Estimates for ideal, clean interfaces

compound, method, remark, result
Pm-3m YZn(110) on F-43m ScAuSn(110), ML-predicted r²SCAN+rVV10, this method failed a lab check: work of separation, separation work 2.5 J m⁻²
TaN(10-10) (P-6m2)/Be(0001) interface, ML-predicted r²SCAN+rVV10, -, separation work 1.7 J m⁻²
CaHI(001)/Ba2SnO4(001) interface, ML-predicted r²SCAN+rVV10, -, separation work 0.3 J m⁻²
Mg2SiO4(010)/SrCaSn(100) interface, ML-predicted r²SCAN+rVV10, -, separation work 1.6 J m⁻²
TaVO5(100)/BaPdS2(010) interface, ML-predicted r²SCAN+rVV10, -, separation work 0.5 J m⁻²
Pbcn Mo2C(010) on Fm-3m PrH2(111), ML-predicted r²SCAN+rVV10, -, separation work 2.9 J m⁻²
Mg(0001) on Sr-ended SrZrO3(010) (orthorhombic perovskite structure), ML-predicted r²SCAN+rVV10, this method failed a lab check: a work of adhesion's change between two substrates, ideal work of separation (W_sep) 0.7 J m⁻²
FeAl3Si2(100)/MgCl2(0001) interface, ML-predicted r²SCAN+rVV10, this method failed a lab check: work of separation, separation work 0.2 J m⁻²
As2Te3(100)/SrHCl(001) interface, ML-predicted r²SCAN+rVV10, -, separation work 0.2 J m⁻²
Ta3B2(111)/NiAl(111) interface, ML-predicted r²SCAN+rVV10, -, separation work 4.8 J m⁻²
monoclinic ZrO2(110)/RbHoSe2(0001) interface, ML-predicted r²SCAN+rVV10, -, separation work 0.3 J m⁻²
Cr(110)/LaPO4(001) (monazite structure), ML-predicted r²SCAN+rVV10, this method failed a lab check: a work of adhesion's change between two substrates, ideal work of separation (W_sep) 1.3 J m⁻²
NiSb2(101)/MnTe(10-10) interface, ML-predicted r²SCAN+rVV10, this method failed a lab check: work of separation, separation work 0.7 J m⁻²
HoRh(110)/Ba3Nb2O8(01-12) interface, ML-predicted r²SCAN+rVV10, this method failed a lab check: work of separation, separation work 1.2 J m⁻²
Sb(0001)/NaTaO3(120) (orthorhombic perovskite structure), ML-predicted r²SCAN+rVV10, this method failed a lab check: a work of adhesion's change between two substrates, ideal work of separation (W_sep) 0.3 J m⁻²
MoP2(010)/ZnO2H2(001) interface, ML-predicted r²SCAN+rVV10, this method failed a lab check: work of separation, separation work 1.1 J m⁻²
CoSi2(111)/RbO(011) interface, ML-predicted r²SCAN+rVV10, this method failed a lab check: work of separation, separation work 0.7 J m⁻²
Sr3V2O8(0001)/SnO2(101) interface, ML-predicted r²SCAN+rVV10, -, separation work 1.1 J m⁻²
Fm-3m ThN(100) on Fd-3m HfMo2(100), ML-predicted r²SCAN+rVV10, -, separation work 3.7 J m⁻²
AuSn(0001)/cubic ZnS(111)A interface, ML-predicted r²SCAN+rVV10, this method failed a lab check: work of separation, separation work 1.2 J m⁻²
Ni3Sn4(001)/CaZrO3(010) interface, ML-predicted r²SCAN+rVV10, this method failed a lab check: work of separation, separation work 1 J m⁻²
Ni2In3(10-10)/Cu(111) interface, ML-predicted r²SCAN+rVV10, -, separation work 2.6 J m⁻²
I-42d CdSiAs2(101) on P63mc InN(11-20), ML-predicted r²SCAN+rVV10, -, separation work 0.7 J m⁻²
Ru4Si3(010)/cubic HfO2(110) interface, ML-predicted r²SCAN+rVV10, this method failed a lab check: work of separation, separation work 1.5 J m⁻²